At the ML-r²SCAN level, Y<sub>5</sub>Ga<sub>2</sub>Ge (I4/mcm) shows a transverse sound speed of 2.58 km/s.